Estimated by a model fitted to DFT

I4/mmm WSi2(101) on P6322 Ni3N(11-21) by ML-predicted r²SCAN+rVV10 → W_sep 3.8 J m-2
Fdd2 PtF4(110) on I-42m Ag2BaGeS4(100) by ML-predicted r²SCAN+rVV10 → W_sep 1.1 J m-2
LiPb(01-12) [R-3m] grown on WN(10-10) [P-6m2] by ML-predicted r²SCAN+rVV10 → W_sep 1.1 J m-2
TaAs(101) [I4₁md] grown on W₂C(101) [Pbcn] by ML-predicted r²SCAN+rVV10 → W_sep 4.2 J m-2
Ti₂GaN(0001) [P6₃/mmc] grown on Ni₃Sn₄(100) [C2/m] by ML-predicted r²SCAN+rVV10 → W_sep 3.9 J m-2
P42/mnm MnF2(110) on Fm-3m Rb2PtCl6(110) by ML-predicted r²SCAN+rVV10 → W_sep 0.4 J m-2
P63/mmc Mg(0001) on Fm-3m Cs2TeBr6(111) by ML-predicted r²SCAN+rVV10 (remark: this method failed a lab check: work of separation) → W_sep 0.6 J m-2
P63/mmc Ti2AlC(0001) on R-3m Bi2Te3(0001) by ML-predicted r²SCAN+rVV10 (remark: this method failed a lab check: work of separation) → W_sep 2.6 J m-2
LaMg(100) [Pm-3m] grown on CaCN₂(01-12) [R-3m] by ML-predicted r²SCAN+rVV10 (remark: this method failed a lab check: work of separation) → W_sep 0.7 J m-2
NdOCl(001) [P4/nmm] grown on GeTe(100) [Fm-3m] by ML-predicted r²SCAN+rVV10 → W_sep 0.4 J m-2
Ag(001) on PtSi(210) (MnP structure) by ML-predicted r²SCAN+rVV10 (remark: this method has passed no lab check, and failed one on pairs that react) → W_sep 2 J m-2
Zr₂InN(0001) [P6₃/mmc] grown on MnPt(110) [P4/mmm] by ML-predicted r²SCAN+rVV10 → W_sep 4.1 J m-2
Pt(100) [Fm-3m] grown on Ti₂N(110) [P4₂/mnm] by ML-predicted r²SCAN+rVV10 → W_sep 6.2 J m-2
R-3m Ti5Al2C3(0001) on R-3c TeO3(01-12) by ML-predicted r²SCAN+rVV10 (remark: this method failed a lab check: work of separation) → W_sep 10.3 J m-2
film of K(110) on Al-terminated Ti₃AlC₂(0001) by ML-predicted r²SCAN+rVV10 (remark: this method has passed no lab check, and failed one on pairs that react) → W_sep 0.8 J m-2
InN(11-20) [P6₃mc] grown on CdS(100) [F-43m] by ML-predicted r²SCAN+rVV10 → W_sep 1.5 J m-2
PtSn(10-10) [P6₃/mmc] grown on ZrGe(010) [Pnma] by ML-predicted r²SCAN+rVV10 → W_sep 1.8 J m-2
PdCoO₂(0001) [R-3m] grown on HfC(100) [Fm-3m] by ML-predicted r²SCAN+rVV10 → W_sep 4 J m-2
film of RuAl(110) on CaWO₄(112) by ML-predicted r²SCAN+rVV10 (remark: this method failed a lab check: a work of adhesion's change between two substrates) → W_sep 0.8 J m-2
HfB₂(0001) [P6/mmm] grown on Bi₃Se₄(0001) [R-3m] by ML-predicted r²SCAN+rVV10 → W_sep 3.5 J m-2
film of Sr(111) on KCl(110) by ML-predicted r²SCAN+rVV10 (remark: this method failed a lab check: a work of adhesion's change between two substrates) → W_sep 0.4 J m-2
RuAl₂(101) [Fddd] grown on GaS(0001) [P6₃/mmc] by ML-predicted r²SCAN+rVV10 → W_sep 0.5 J m-2
CuAu₃(100) [Pm-3m] grown on In₄Se₃(100) [Pnnm] by ML-predicted r²SCAN+rVV10 (remark: this method failed a lab check: work of separation) → W_sep 1.5 J m-2
ZrIr₃(100) [Pm-3m] grown on AlO₂H(100) [Pnma] by ML-predicted r²SCAN+rVV10 (remark: this method failed a lab check: work of separation) → W_sep 1.3 J m-2